Values estimated by a neural network (not calculations):

Within ML-r²SCAN+rVV10, amorphous In55Zn34Ga11 oxide (remark: a learned potential made the glass) is found to have a Young's modulus of 104 GPa. A neutral Ti vacancy in La2Ti2O7 (Fd-3m) (Ti-rich) was studied in ML-r2SCAN meta-GGA, where its formation energy equals 13.8 eV. Sc₁₄MnAl₂₆ (#38) was studied in ML-r2SCAN meta-GGA, where its estimated band-gap energy equals 0.0 eV. Within ML-HSEsol, Ca₄Ti₂As₂Se₁₁ (#160) is found to have an optical permittivity ε_opt of 10. TiZn2 on Si(111), with segregated Ca was studied in ML-r²SCAN with HSE06 band edges (remark: this method failed a lab check), where its electron Schottky barrier equals 0.3 eV. AgCuAl2Te4 (I-4) was studied in ML-r²SCAN+rVV10, where its isotopically pure average lattice thermal conductivity at 300 K (r2SCAN, BTE) equals 4 W m-1 K-1. the (001) LaY₆Ni₅Pt₃ surface (#10) was studied in ML-r2SCAN meta-GGA, where its surface energy equals 0.9 J m-2. Within ML-r2SCAN meta-GGA, Y₃O₄Cl (#113) is found to have a me* of 0.6 m0. Within ML-HSE06 + SOC, the Al₀.₈₇₅Ga₀.₁₂₅As–Si heterointerface, pseudomorphic on Ge(110) (remark: this method failed a lab check) is found to have a conduction-band edge of Si above that of Al₀.₈₇₅Ga₀.₁₂₅As of -0.5 eV. Rh on a lattice site (Rh_Si) in Si (#63) was studied in ML-r²SCAN with HSE06 band edges (remark: further charges may be stable), where its (0/−1) charge transition level above the VBM equals 0.8 eV. Within ML-r²SCAN+rVV10, Cd(H₂CaO₄)₂·2H₂O (#14) is found to have a hole mass of 11 m0. The (010) surface of MnRhPtGa (Pmmm) was studied in ML-r2SCAN meta-GGA, where its surface energy equals 1.9 J m-2. the (001) LuB₂C surface (#135) was studied in an ML model of the study of adsorption in HSE06+D4 (starting from r²SCAN's structures), where its hydrogen adsorption energy E_ads at the HSE06-D4 level equals -1.3 eV. Within ML-r2SCAN meta-GGA, Au₄Tl₂Sb (#2) is found to have a G of 11 GPa. CaPb₂ZnW₂O₁₂ (#2) was studied in ML-HSE06 hybrid DFT, where its estimated band-gap energy equals 3.0 eV. the β-AlGaO₃–β-Al₀.₅In₀.₂₅Ga₁.₂₅O₃ heterointerface, pseudomorphic on β-Al₀.₇₅Ga₁.₂₅O₃(010) was studied in an ML model of a dielectric-dependent hybrid + SOC (remark: this method failed a lab check), where its valence-band edge of β-AlGaO₃ above that of β-Al₀.₅In₀.₂₅Ga₁.₂₅O₃ equals -0.1 eV. Zr₁₉Ni₂Ru₄₀Pt₃ (#47) was studied in ML-r2SCAN meta-GGA, where its incompressibility equals 232 GPa. Within ML-r²SCAN+rVV10, Ag₂SmInS₄ (#31) (temp. 300 K) is found to have a lattice thermal conductivity κ_pure of isotopically pure material of 0.6 W m-1 K-1. Within ML-r²SCAN+U, PdAu₂TiO₄ (#123) is found to have an estimated band-gap energy of 0.0 eV. Within ML-r2SCAN meta-GGA, the (010) BaSrSnO₄ surface (#14) is found to have a surface energy of 0.9 J m-2. the Si₀.₅Ge₀.₅–In₀.₁₈₇₅Al₀.₂₅Ga₀.₅₆₂₅As heterointerface, pseudomorphic on Si(001) was studied in ML-HSE06 + SOC (remark: this method failed a lab check), where its conduction-band edge of In₀.₁₈₇₅Al₀.₂₅Ga₀.₅₆₂₅As above that of Si₀.₅Ge₀.₅ equals 0.2 eV. Within ML-r2SCAN meta-GGA, the (20-1) surface of HfZr2Ag4Sn4 (Cm) is found to have an electron work function of 4.3 eV. B as a dilute alloying solute in Sb (#166) was studied in ML-r²SCAN+rVV10, where its solution energy relative to the elemental solute equals 2.3 eV. Within ML-r²SCAN+rVV10, quasi-harmonic to first order, Al4Zn2TeAs4Se (P2) is found to have a r²SCAN orientation-averaged coefficient of linear thermal expansion at 300 K of 6 ×10⁻⁶ K⁻¹. Mg6GaSnO12 (R-3) was studied in ML-r2SCAN meta-GGA, where its electrical resistivity at 300 K equals 78 μΩ cm. Within ML-r²SCAN+rVV10, Rb2NaInCl6 (Fm-3m) is found to have a me* of 0.5 m0. the (11-20) Hg₂GeBi₄ surface (#160) was studied in ML-r²SCAN+rVV10, where its surface energy equals 0.5 J m-2. the (102) AgZn₂GaS₄ surface (#121) was studied in an ML model of the study of adsorption in HSE06 (starting from r²SCAN's structures), where its adsorption energy E_ads of CO calculated with the HSE06 hybrid functional equals -0.3 eV. the (101) CsMg₄B₃N₆ surface (#4) was studied in ML-r2SCAN meta-GGA, where its ionization potential equals 3.4 eV. P-6m2 TaN(10-10) on I-4 ZnIn2Te4(100) was studied in ML-r²SCAN+rVV10 with HSE06 band edges (remark: this method failed a lab check), where its electron Schottky barrier equals 0.8 eV. La₃BiCu₂O₈ (#99) was studied in ML-r²SCAN+U, where its incompressibility equals 128 GPa. the KNbO₃–K₀.₅Ag₀.₅NbO₃ heterointerface, pseudomorphic on Ba₀.₅Pb₀.₅Zr₀.₅Ge₀.₅O₃(001) was studied in an ML model of a dielectric-dependent hybrid + SOC (remark: this method failed a lab check), where its valence-band edge of KNbO₃ above that of K₀.₅Ag₀.₅NbO₃ equals -0.1 eV.